Estimates from a network trained on simulations for possibly hypothetical materials (not first-principles results).

ML-DFT-r2SCAN run on SrAl2As2 [I-42d] finished: effective mass of the hole polaron = 0.310 m_e